A fitted model's guesses for possibly hypothetical materials:

[ML-r2SCAN] K impurity in W at T = 750 K: free energy of grain boundary segregation = -2.7 eV